Estimated by a model fitted to DFT

wurtzite AlN (P6$_{3}$mc), $\mathrm{Cl_{N}}$-$\mathrm{Li_{Al}}$
functional: ML-estimated HSE06
remark: shallow levels aren't counted
transition level above valence band (+1/0): 0.84 eV

m-HfO$_{2}$, $\mathrm{Ta_{Hf}}$-$\mathrm{K_{i}}$
functional: surrogate HSE06
remark: shallow levels aren't counted
transition level above valence band (+2/+1): 4.26 eV